Estimated by a model fitted to DFT

Q: What does surrogate HSE06 give for one Cd atom in place of a host Ga atom as a nearest neighbour of Hf on the Ga sublattice in wurtzite GaN (P63mc) (remark: shallow levels aren't counted)?
A: The transition level above valence band (+1/0) is 0.07 eV.

Q: What does surrogate HSE06 give for S in interstitial configuration with charge 0 in HfO2 (P21/c) (monoclinic)?
A: The diffusion barrier is 1.89 eV.

Q: What does estimated r2SCAN give for the +1 state of Al interstitial in ZnTe (zinc-blende)?
A: The migration barrier is 0.97 eV.

Task: estimate the surrogate r2SCAN result for the Ti interstitial carrying total charge +4 in In0.5Ga0.5As, with In and Ga in alternate (001) planes (the real alloy is mostly random).
Answer: migration barrier 1.5 eV